Estimates, from a fitted model

Columns: ML-estimated cell parameter a [Angstrom]; ML-estimated volume per atom [Å³]; ML-estimated polycrystalline Young's modulus [gigapascals]; ML-estimated formation enthalpy [eV/atom]
cubic GaHf<sub>4</sub>S<sub>8</sub> (No. 216): 10.04 21 90 -1.64
HfCoNi4 (P6/mmm): 5.250 12.4 238 -0.36
cubic Fe<sub>0.3</sub>Al<sub>0.7</sub>Pd<sub>3</sub> (No. 221): 3.898 14.3 178 -0.51
rhombohedral Cd<sub>5</sub>Te<sub>9</sub> (No. 166): 7.30 31 43.0 -0.30
CeCo8CuGe4 (I4/mcm, tetragonal): 7.09 13.2 199 -0.32
Zr0.46Hf0.54Fe2 (Fd-3m): 7.12 14.6 203 -0.29
cubic Mg<sub>2</sub>CuP (No. 225): 6.099 16.7 106 -0.42
tetragonal Li<sub>4</sub>IrO<sub>4</sub> (No. 87): 6.87 9.5 104 -1.75
tetragonal Dy<sub>2</sub>InRu (No. 123): 3.690 23 96 -0.56
TbGe2Mo2 (I4/mmm): 4.351 18.0 169 -0.49
Cs2FeBr6 (Fm-3m): 10.12 33 15.7 -1.33
DyPd2O (Fm-3m): 5.966 15.1 132 -1.67
hexagonal Dy<sub>0.8</sub>Ho<sub>0.2</sub>GeAg (No. 186): 7.00 20 133 -0.68
GeIr2Se4 (I-4): 8.49 19.7 117 -0.45
rhombohedral NdMg<sub>4</sub>NiGe<sub>2</sub> (No. 166): 5.873 20 102 -0.49
Ca0.5Mn1.5C2O6 (R-3): 6.78 10.9 100 -2.00